Predictions of a model fitted to DFT for materials that may not exist (not first-principles results):

compound; symmetry; case; functional; defect formation energy [eV]
SrPdZn2; Cmcm; neutral Pd vacancy, Pd-rich; ML-r²SCAN; 1.80
Ba4AmO5; I4, No. 79; neutral O vacancy (V(O)), O-rich; ML-r²SCAN; 6.16
nickel germanide; P21, No. 4; neutral Ge vacancy (V(Ge)), Ge-rich; ML-r²SCAN; 0.73
Sc6Zn7; R-3m, No. 166; neutral Sc vacancy (V(Sc)), Sc-rich; ML-r²SCAN; 1.83
samarium oxybromide; P4/nmm, No. 129; neutral Sm vacancy (V(Sm)), Sm-rich; ML-r2SCAN+rVV10; 13.55
SiSb2MoO8; Pnna, No. 52; neutral O vacancy (V(O)), O-rich; ML-r²SCAN; 3.66
NbPd2B6; Immm, No. 71; neutral B vacancy (V(B)), B-rich; ML-r²SCAN; -0.18
Mg6Rh; Cmcm, No. 63; neutral Mg vacancy (V(Mg)), Mg-rich; ML-r²SCAN; 0.97
V6O; P-31c, No. 163; neutral vanadium vacancy (Vac(V)), V-rich; ML-r²SCAN; 2.61
KMo2O2Cl7; P321; neutral Cl vacancy, Cl-rich; ML-r2SCAN+U; 2.11
dolomite-type MgSn(BO3)2; -; neutral B vacancy (V(B)), B-rich; ML-r²SCAN; 10.40
CuZn7Sn8N16; P1, No. 1; neutral N vacancy (V(N)), N-rich; ML-r²SCAN; 0.00
NaCa3GeS3; Pban, No. 50; neutral S vacancy (V(S)), S-rich; ML-r²SCAN; 5.00
Pr2BC; C2/m, No. 12; neutral C vacancy (V(C)), C-rich; ML-r2SCAN+rVV10; 1.50
ScB7C3N4; P63/m, No. 176; neutral N vacancy (V(N)), N-rich; ML-r²SCAN; 6.77
LaV2AsN; Cmcm, No. 63; neutral La vacancy (Vac(La)), La-rich; ML-r²SCAN; 3.75